# Machine-learning estimates

Rh(001) on a β-NaFeO2-structured LiGaO2(100) substrate
functional: ML-r2SCAN+rVV10 with HSE06 band edges
electron barrier: 1.98 eV

Ni(111) on LiCl(110) (rock salt structure)
functional: ML-r2SCAN+rVV10 with HSE06 band edges
electron barrier: 3.70 eV

Pd(111) on a wurtzite-structured ZnO(10−10) substrate
functional: ML-r2SCAN+rVV10 with HSE06 band edges
electron barrier: 0.67 eV

Tl(0001) on a Sr-terminated orthorhombic perovskite-structured SrZrO3(101) substrate
functional: ML-r2SCAN+rVV10 with HSE06 band edges
electron barrier: 2.11 eV

AgMg(110) on a rock salt-structured LiF(001) substrate
functional: ML-r2SCAN+rVV10 with HSE06 band edges
electron barrier: 5.03 eV

Ni(111) on a rock salt-structured KBr(001) substrate
functional: ML-r2SCAN+rVV10 with HSE06 band edges
electron barrier: 2.15 eV

Nb(110) on SrMoO4(001) (scheelite structure)
functional: ML-r2SCAN+rVV10 with HSE06 band edges
electron barrier: 0.68 eV

Pd(111) on a Li-terminated γ-LiAlO2-structured LiAlO2(101) substrate
functional: ML-r2SCAN+rVV10 with HSE06 band edges
electron barrier: 3.38 eV